Machine-learning estimates for real and hypothetical materials (not simulated directly)

formula; functional; remark; Schottky barrier Φn [eV]
P63/mmc Os(10-11) on R-3m B6O(10-11); ML-r²SCAN+rVV10 with HSE06 band edges; this method failed a lab check; 1.35
CdTe(110) (F-43m) with a W(100) (Im-3m) overlayer; ML-r²SCAN+rVV10 with HSE06 band edges; this method failed a lab check; 0.05
Dy2O3(110) (Ia-3) with a PtSe2(0001) (P-3m1) overlayer; ML-r²SCAN+rVV10 with HSE06 band edges; "this method failed a lab check; 4f levels left out"; 3.85
InTaO4(010) (P2/c) with a Pt(100) (Fm-3m) overlayer; ML-r²SCAN+rVV10 with HSE06 band edges; this method failed a lab check; 2.19
Si3Ge(110) (P-4m2) [diamond structure (100)] with a Tl(0001) (P63/mmc) overlayer, fit 4; ML-r²SCAN+rVV10 with HSE06 band edges; this method failed a lab check; 0.50
TiPtGe(110) (F-43m) with a Cu6Sn5(100) (C2/c) overlayer; ML-r²SCAN+rVV10 with HSE06 band edges; this method failed a lab check; 0.92
MgZrO3(001) (Pnma) with an Au(110) (Fm-3m) overlayer; ML-r²SCAN+rVV10 with HSE06 band edges; this method failed a lab check; 2.94
As2O5(101) (P212121) with an YGe(010) (Cmcm) overlayer; ML-r²SCAN+rVV10 with HSE06 band edges; this method failed a lab check; 0.14
Ge3N4(10-10) (P31c) with a TaNi3(100) (Pmmn) overlayer; ML-r²SCAN+rVV10 with HSE06 band edges; this method failed a lab check; 1.66
ZnPtF6(01-12) (R-3) with a MnBi(10-10) (P63/mmc) overlayer; ML-r²SCAN+rVV10 with HSE06 band edges; this method failed a lab check; 0.92
P42/mnm TaO2(100) on P21/c Pb2O3(100); ML-r²SCAN+rVV10 with HSE06 band edges; this method failed a lab check; 0.47
BaSb2O6(10-11) (P-31m) with a Ni3Ge(100) (Pm-3m) overlayer; ML-r²SCAN+rVV10 with HSE06 band edges; this method failed a lab check; 0.90
Cmcm YSi(001) on Ia-3 Dy2O3(110); ML-r²SCAN+rVV10 with HSE06 band edges; "this method failed a lab check; 4f levels left out"; 1.29
P4/mbm Hf3Ge2(100) on R-3 CaPtF6(01-12); ML-r²SCAN+rVV10 with HSE06 band edges; this method failed a lab check; 1.22
TiO2(101) (I41/amd) with a TiSi2(010) (Fddd) overlayer, fit 2; ML-r²SCAN+rVV10 with HSE06 band edges; this method failed a lab check; 0.18
P42/mnm MoO2(101) on R-3c Ga2O3(01-12), fit 2; ML-r²SCAN+rVV10 with HSE06 band edges; this method failed a lab check; 0.81
Sc2O3(100) (Ia-3) with a PtGe2(010) (Pnnm) overlayer; ML-r²SCAN+rVV10 with HSE06 band edges; this method failed a lab check; 1.74
P4/mmm NbIr(100) on R-3m Bi2S3(0001); ML-r²SCAN+rVV10 with HSE06 band edges; this method failed a lab check; -0.40
Sr2Sn(101) (Pnma) with a MgCu2(100) (Fd-3m) overlayer; ML-r²SCAN+rVV10 with HSE06 band edges; this method failed a lab check; 0.19
Fm-3m Al(110) on Pm-3m LaAlO3(110); ML-r²SCAN+rVV10 with HSE06 band edges; this method failed a lab check; 0.76
Fm-3m Ag(111) on F-43m AlSb(110); ML-r²SCAN+rVV10 with HSE06 band edges; this method failed a lab check; 0.99
P-6m2 NbN(10-10) on Fm-3m NiO(100); ML-r²SCAN+rVV10 with HSE06 band edges; this method failed a lab check; 2.88
Pm-3m Ti3AlN(100) on Pnma SrIn2O4(100); ML-r²SCAN+rVV10 with HSE06 band edges; this method failed a lab check; -0.09
Pd3P2S8(0001) (P-3m1) with a CuAl(10-1) (C2/m) overlayer; ML-r²SCAN+rVV10 with HSE06 band edges; this method failed a lab check; 0.56